Calculated results with some random noise added

Compound & System & Theory & Remark & E_bind for Nb_Zr⁺ + Fᵢ⁺ → (Nb_Zr-Fᵢ)²⁺ (> 0 is attractive) [eV] \\
\hline
monoclinic ZrO₂ & (Fᵢ–Nb_Zr) defect complex & approximate hybrid DFT (HSE06) & Nb_Zr–F_i(+2) can rearrange into a lower defect; Nb_Zr–F_i(+2) is lower with its parts further apart; Nb_Zr–F_i can rearrange into a lower defect; the host may rearrange around Nb_Zr–F_i(+2); F_i(+1) can rearrange into a lower defect; F_i can rearrange into a lower defect & -0.14 \\